# Output of a DFT surrogate for materials that may not exist (not calculations)

formula  space group  system  functional  remark  result
amorphous Si₀.₆₃La₀.₃Sr₀.₀₇ON₀.₅₂  -  -  an ML model of a learned potential  -  density 4.2 g/cm³
BaNi₂Y  Pmmn  -  ML-r²SCAN  -  plasma frequency 2.8 eV
HfTe₂O₆  Cm  -  ML-HSE06  -  predicted band gap 4.6 eV
BaTe(100) deposited on SrTiO₃(100)  -  -  ML-r²SCAN+rVV10  this method failed a lab check  work of separation 0.6 J/m²
amorphous Ta₂O₅–Al₂O₃–TiO₂ (57.9 mol% Ta₂O₅, 29 mol% Al₂O₃, 13.1 mol% TiO₂)  -  -  ML-r²SCAN  a learned potential made the glass  static dielectric constant 15
amorphous W41Al21Si19Co19  -  -  ML-r²SCAN  a learned potential made the glass  formation energy 0.0 eV/atom
amorphous Hf59B21Zn20 oxide  -  -  ML-r²SCAN+rVV10  a learned potential made the glass  formation energy -3.2 eV/atom
Mg₄NaRb₂KN₄  P2/c  -  ML-r²SCAN+rVV10  -  mean electron effective mass 0.3 m_e
bilayer V2Te5  -  -  ML-r²SCAN+rVV10  this method failed a lab check  work of separation 0.35 J/m²
ScPd2Ga on InGaAs2(110)  -  -  ML-r²SCAN with HSE06 band edges  this method failed a lab check  electron barrier -0.2 eV
Zn₂CdBa₅  I4/mcm  -  ML-r²SCAN+rVV10  -  predicted band gap 0.0 eV
amorphous ZnO–In₂O₃–TiO₂ (43.9 mol% ZnO, 22 mol% In₂O₃, 34.1 mol% TiO₂)  -  -  ML-r²SCAN  a learned potential made the glass  static dielectric constant 19
amorphous C₉H₁₆N₁₄Si₆₁ (ρ = 2.205 g/cm³)  -  -  ML-r²SCAN+rVV10  a learned potential made the glass  Young's modulus 109 GPa
Hf-terminated HfB₂(0001) covered by Pt(111)  -  -  ML-r²SCAN+rVV10  this method failed a lab check  work of separation 6.1 J/m²
Bi₄O₉  P2₁/m  (100) face  ML-r²SCAN+rVV10  -  ionization energy 6.2 eV
MnAuBi3  P21/m  -  ML-r²SCAN  -  predicted band gap 0.0 eV
SmPdZn  P-62m  -  ML-r²SCAN  -  plasma frequency 3.7 eV
Au(110)/1L-SnO  -  -  ML-r²SCAN+rVV10 with HSE06 band edges  this method failed a lab check  electron barrier 1.6 eV
amorphous Al47La26Ti15Si12 oxide  -  -  ML-r²SCAN  a learned potential made the glass  predicted gap with tail states 3.5 eV
a-Al₂O₃ with a crystalline AlOs metal gate  -  -  ML-r²SCAN  a learned potential made the glass; this method failed a lab check  effective work function 4.4 eV
SbY on amorphous HfO2  -  -  ML-r²SCAN  a learned potential made the glass; this method failed a lab check  effective work function 3.4 eV
Bi(01-12)/1L-antimonene  -  -  ML-r²SCAN+rVV10 with HSE06 band edges  this method failed a lab check  electron barrier 0.7 eV
Cs₂Ge₂S₅  C2/c  -  ML-HSE06  -  predicted band gap 3.7 eV
NaCa2(SeO4)2(OH)2  C2/m  (131) surface, from the bulk band edges  ML-r²SCAN  -  ionization energy 7.3 eV